{"formula": "GaBN glass (atomic ratio Ga:B:N = 42:34:24, 2.711 g/cm3)", "xc": "ML-r²SCAN+rVV10", "remark": "a learned potential made the glass", "E_form [eV/atom]": -0.20}
{"formula": "amorphous Zr42Hf35N18Sc5 oxide", "xc": "ML-r²SCAN+rVV10", "remark": "a learned potential made the glass", "E_form [eV/atom]": -3.42}
{"formula": "Y21.1Si12Al4.5O62.4 glass", "xc": "ML-r²SCAN+rVV10", "remark": "a learned potential made the glass", "E_form [eV/atom]": -3.53}
{"formula": "BCN glass (atomic ratio B:C:N = 45:46:9, 2.896 g/cm3)", "xc": "ML-r²SCAN+rVV10", "remark": "a learned potential made the glass", "E_form [eV/atom]": 0.24}